NbS2ICl (space group P-1, No. 2) was studied in ML-r²SCAN+rVV10, where its electron band mass equals 1.73 m0.